| Formula | Space group | Method | Result |
|---|---|---|---|
| Ca$_4$Sr$_2$Se$_3$N$_2$ | Cm | ML-HSE06 | optical dielectric constant 5.0 |
| Ca3ZnO4 | P4/mmm | ML-HSE06 | optical dielectric constant 3.7 |
| Sc$_2$LiSbO$_6$ | R3 | ML-r2SCAN | ε$_{elec}$ from r2SCAN 3.9 |
| ordered SnSe$_{0.25}$S$_{0.75}$ | Pm | ML-HSE06 | optical dielectric constant 13 |
| CuNa$_2$O$_2$ | P2$_1$/c | ML-r2SCAN | ε$_{elec}$ from r2SCAN 4.0 |
| InLiSi$_2$O$_6$ | C2 | ML-HSE06 | optical dielectric constant 2.9 |
| MgCoC$_2$O$_6$ | R-3 | ML-HSE06 | optical dielectric constant 2.9 |
| SbGaTeO$_6$ | P312 | ML-r2SCAN | ε$_{elec}$ from r2SCAN 5.0 |
| CdGeAsP | Cm | ML-HSE06 | optical dielectric constant 11 |
| Li$_4$NH | I4$_1$/a | ML-r2SCAN | optical dielectric constant 4.4 |
| TiV2WO10 | Pc | ML-r2SCAN | ε$_{elec}$ from r2SCAN 5.0 |
| Ga2S3 | I41/amd | ML-r2SCAN | optical dielectric constant 6.3 |
| Ba3LuB9O18 | P63/m | ML-r2SCAN | optical dielectric constant 2.8 |
| Na3OI | Pm-3m | ML-HSE06 | optical dielectric constant 3.2 |
| Rb2PdH4 | P42/mnm | ML-r²SCAN and r²SCAN+rVV10 | optical dielectric constant 2.7 |
| AlPSe$_3$S | R-3m | ML-r2SCAN | ε$_{elec}$ from r2SCAN 5.8 |
| TlGeCl$_3$ | P2$_1$2$_1$2$_1$ | ML-r²SCAN and r²SCAN+rVV10 | optical dielectric constant 4.1 |
| Ta$_2$CoSr$_3$O$_9$ | P-3m1 | ML-HSE06 | optical dielectric constant 4.1 |
| Cu$_3$Cr$_3$Zn$_2$Y$_3$O$_{14}$ | Cmcm | ML-r²SCAN+U and HSE06 | optical dielectric constant 4.7 |
| ordered RaTe$_{0.75}$Se$_{0.25}$ | Cmmm | ML-r2SCAN | optical dielectric constant 5.0 |
| Ag$_2$SiTe$_2$S | Cmc2$_1$ | ML-r2SCAN | ε$_{elec}$ from r2SCAN 9 |
| Cd$_2$P$_3$I | C2/c | ML-r2SCAN | optical dielectric constant 9 |
| Cr2S3 | Cmc21 | ML-r2SCAN | ε$_{elec}$ from r2SCAN 11 |
| Sb4O5Cl2 | P21/c | ML-r2SCAN | ε$_{elec}$ from r2SCAN 4.6 |